TiMn3Mg2C2 (P3m1) / ML-r²SCAN / imaginary part of the dielectric constant due to interband transitions at 0.75 eV: 38.9